# Properties predicted by machine learning for materials that may not exist (not simulated directly)

Within ML-r2SCAN meta-GGA, Mo3Pt on amorphous SiO2 (remark: a learned potential made the glass) is found to have a unrelaxed work of separation of 1.34 J/m². Within ML-r2SCAN meta-GGA, Al₄Ni₁₄Pd₂Rh₇ [P3̄1m] is found to have a plasma frequency of 3.73 eV. Within ML-r2SCAN+rVV10, the (01-18) surface of Sb2TeS2 [R-3m] (from the bulk band edges) is found to have an ionization potential of 5.11 eV. The (112) surface plane of Pd₃Zn [I4/mmm] was studied in ML-r2SCAN meta-GGA, where its surface energy equals 1.46 J/m2.